Surrogate-model predictions

film of tetragonal NiF2(101) on orthorhombic GeS(100) | ML-estimated r²SCAN+rVV10 | work of separation W_sep: 0.4 J/m²
film of rhombohedral Ni3S2(10-11) on fcc Al(110) | ML-estimated r²SCAN+rVV10 | work of separation W_sep: 1.9 J/m²
film of tetragonal Ti3Ge(101) on hexagonal Co(0001) | ML-estimated r²SCAN+rVV10 | work of separation W_sep: 3.9 J/m²
I41/amd YSi2(001) on R-3m NaRhO2(10-14) | ML-estimated r²SCAN+rVV10 (remark: this method failed a lab check: work of separation) | work of separation W_sep: 1.9 J/m²
film of orthorhombic TlI(001) on monoclinic XeF3(11-1) | ML-estimated r²SCAN+rVV10 | work of separation W_sep: 0.3 J/m²
La(001)/C40-type NbSi2(0001) interface | ML-estimated r²SCAN+rVV10 (remark: this method has passed no lab check, and failed one on pairs that react) | work of separation W_sep: 2.6 J/m²
film of hexagonal MnSb(10-10) on pyrochlore Gd2Ti2O7(110) | ML-estimated r²SCAN+rVV10 (remark: this method failed a lab check: work of separation) | work of separation W_sep: 0.6 J/m²
Sb(0001) on WB(110) (α-MoB structure) | ML-estimated r²SCAN+rVV10 (remark: this method has passed no lab check, and failed one on pairs that react) | work of separation W_sep: 1 J/m²
film of cubic Ca(111) on palmierite-type Ba3V2O8(0001) | ML-estimated r²SCAN+rVV10 (remark: this method failed a lab check: work of separation) | work of separation W_sep: 0.7 J/m²
film of δ-NbN(100) on c-BN(100) | ML-estimated r²SCAN+rVV10 (remark: this method failed a lab check: work of separation) | work of separation W_sep: 2.8 J/m²
film of tetragonal Ir3Si(101) on cubic CdTe(111)A | ML-estimated r²SCAN+rVV10 (remark: this method failed a lab check: work of separation) | work of separation W_sep: 1.5 J/m²
film of stannite Ag2ZnSnS4(001) on defect chalcopyrite ZnAl2Se4(001) | ML-estimated r²SCAN+rVV10 | work of separation W_sep: 1 J/m²
Fm-3m Pd(111) on I4/m Nb21S8(110) | ML-estimated r²SCAN+rVV10 | work of separation W_sep: 4.7 J/m²
film of cubic MgAu(100) on cubic Sr3SnO(100) | ML-estimated r²SCAN+rVV10 | work of separation W_sep: 1.7 J/m²
P21/m HfS3(001) on F-43m ErNiSb(110) | ML-estimated r²SCAN+rVV10 | work of separation W_sep: 1.2 J/m²
P4/mbm Nb3Si2(110) on Pnma Ni2Ge(100) | ML-estimated r²SCAN+rVV10 | work of separation W_sep: 3.8 J/m²